an ML model of a dielectric-dependent hybrid+SOC predicts that SrSnO3/BaZrO3 on KTaO3(001) (remark: this method failed a lab check) has a hole barrier from the first layer into the second of -0.37 eV.
an ML model of a dielectric-dependent hybrid+SOC predicts that the SrHf0.5Ti0.5O3–SrHfO3 heterointerface, (001) orientation, at the in-plane lattice constant of CaZrO3 (remark: this method failed a lab check) has a hole barrier from the first layer into the second of 0.31 eV.
an ML model of a dielectric-dependent hybrid+SOC predicts that the β-Lu2O3–β-In0.25Ga1.75O3 heterointerface, (−201) orientation, at the in-plane lattice constant of β-Ga2O3 (remark: this method failed a lab check) has a hole barrier from the first layer into the second of 0.56 eV.
an ML model of a dielectric-dependent hybrid+SOC gives the PbSnO3–BaGeO3 heterointerface, (001) orientation, at the in-plane lattice constant of BaTiO3 (remark: this method failed a lab check) a hole barrier from the first layer into the second of 0.37 eV.